Task: estimate the ML-HSE06 + spin-orbit coupling result for Si0.53125Ge0.40625Sn0.0625/Si0.875Ge0.125 on Si0.75Ge0.25(001) (remark: this method failed a lab check).
Answer: conduction band lineup (Si0.875Ge0.125 measured from Si0.53125Ge0.40625Sn0.0625) -0.18 eV

Task: estimate the ML-HSE06 + spin-orbit coupling result for the CdTe/Cd0.6875Mg0.3125Se0.1875Te0.8125 heterojunction, (001) orientation, at the in-plane lattice constant of CdTe (remark: this method failed a lab check).
Answer: conduction band lineup (Cd0.6875Mg0.3125Se0.1875Te0.8125 measured from CdTe) 0.10 eV

Q: What does ML-r2SCAN give for cubic LaMgCu4 [F-43m]?
A: The ρ(300 K) is 24.4 μΩ-cm.

Q: What does ML-r2SCAN+rVV10 with HSE06 band edges give for As_{Cl} in cubic Ca3AsCl3 [Pm-3m] (in the growth regime where the defect forms most readily) (remark: further charges may be stable)?
A: The formation energy ΔE_f with the Fermi level at the center of the bandgap is 1.52 eV.

Task: estimate the ML-r2SCAN+rVV10 result for Cd7ZnS8 [F-43m].
Answer: incompressibility 64 GPa

Q: What does ML-r2SCAN+rVV10 give for orthorhombic Sr3BiSb2 [Immm]?
A: The formation energy from the elements is -1.08 eV atom⁻¹.

Task: estimate the ML model of the study of adsorption in HSE06 (starting from r2SCAN's structures) result for the (102) face of tetragonal Y4HfIr5 [P4/mmm].
Answer: adsorption energy E_ads of H at the HSE06 level -1.14 eV

Q: What does ML-r2SCAN give for monoclinic MgZn11Ga [C2/m]?
A: The incompressibility is 80 GPa.

Q: What does ML-r2SCAN give for the (210) face of orthorhombic Mg2TeGe3 [Pnma]?
A: The surface energy σ is 0.52 J/m^2.

Q: What does ML-r2SCAN+rVV10 give for monoclinic Ba12PdPt5 [C2/m]?
A: The free-carrier plasma frequency is 2.16 eV.

Task: estimate the ML-r2SCAN with HSE06 band edges result for As on Si's site in SiB3 [Imma] (remark: further charges may be stable).
Answer: (0/+) CTL above the VBM 1.87 eV

Task: estimate the ML-r2SCAN with HSE06 band edges result for NbZn3/BAs(001) (remark: this method failed a lab check).
Answer: Φ_Bn 1.29 eV

Q: What does ML-r2SCAN give for non-crystalline Co–Ta–B (52 at.% Co, 22 at.% Ta and 26 at.% B) (remark: a learned potential made the glass; the modulus is about 15% above a fully relaxed glass's)?
A: The Young modulus is 215 GPa.

Task: estimate the ML-r2SCAN+U+rVV10 result for orthorhombic GeOCl [Pmmn] (remark: without LO-TO splitting).
Answer: ω_max(Γ) 731 cm-1

Task: estimate the ML-r2SCAN+rVV10 with HSE06 band edges result for PbTiO3(110) (Pm-3m) covered by YZn(110) (Pm-3m) (remark: this method failed a lab check).
Answer: Φ_Bn 0.15 eV

Q: What does ML-DD-RSH-CAM give for K_{Ba} in rhombohedral Ba3Sc4O9 [R-3m] (remark: further charges may be stable)?
A: The (0/+) CTL above the VBM is 0.92 eV.

Q: What does ML-r2SCAN+rVV10 with HSE06 band edges give for ZrSe2(0001) (P-3m1) covered by Co2FeAl(111) (Fm-3m) (remark: this method failed a lab check)?
A: The Φ_Bn is 0.14 eV.

Q: What does ML-r2SCAN+U and HSE06 give for monoclinic SrF4O8 [C2/m]?
A: The static dielectric constant ε_0 is 5.93.

Q: What does ML-r2SCAN with hybrid band edges give for the amorphous SrSiO3/GaN heterojunction (remark: a learned potential made the glass; this method failed a lab check)?
A: The ΔE_c (SrSiO3 relative to GaN) is 2.56 eV.

Task: estimate the ML-HSE06 on a learned potential's paths result for O migration by the vacancy mechanism in SrPbMo2O8 [I-4m2] (charge: -2, path: the easiest).
Answer: diffusion barrier 0.65 eV

Q: What does ML-r2SCAN give for monoclinic U4Cu3Rh2Se9 [P21/m]?
A: The incompressibility is 76 GPa.

Q: What does ML-r2SCAN+rVV10 with HSE06 band edges give for Al3Sc(111)/rock salt-structured MgO(110)?
A: The Φ_Bn is 2.37 eV.

Task: estimate the ML-r2SCAN+D3 result for amorphous S26Te74 (remark: a learned potential made the glass).
Answer: formation energy 0.10 eV atom⁻¹

Task: estimate the ML-r2SCAN+rVV10 result for Ru(0001) (P63/mmc) on a Nb2AlC(0001) (P63/mmc) substrate (remark: this method failed a lab check).
Answer: W_sep 5.95 J/m^2

Task: estimate the ML-HSE06 result for C on As's site in GaAs [F-43m] (remark: further charges may be stable).
Answer: (−/0) CTL above the VBM 0.03 eV

Q: What does ML-r2SCAN+rVV10 give for hexagonal ZrGeF8 [P6222]?
A: The formation energy from the elements is -3.32 eV atom⁻¹.

Q: What does ML-r2SCAN give for amorphous Si17Zn10Te73 (remark: a learned potential made the glass)?
A: The ε_s is 16.9.

Task: estimate the ML-r2SCAN result for the (111) face of tetragonal LaSi2 [I41/amd].
Answer: surface energy σ 0.80 J/m^2

Task: estimate the ML-r2SCAN result for CuP4N7 [Pmn21].
Answer: incompressibility 139 GPa

Task: estimate the ML-r2SCAN result for tetragonal ZrSc2MnZn2Ir2 [I4mm].
Answer: incompressibility 132 GPa

Task: estimate the ML-r2SCAN+rVV10 result for TiH2(101) (I4/mmm) on a Ti3InN(100) (Pm-3m) substrate (remark: this method failed a lab check).
Answer: W_sep 2.94 J/m^2

Q: What does ML-r2SCAN give for trigonal LiMgTi2SC2O3 [P3m1]?
A: The incompressibility is 121 GPa.